crystal	space group	theory	predicted E_g (direct) [eV]
P2N7H12Cl	P-1	ML-HSE	6.45
GeSiS3	P21	ML-HSE	2.88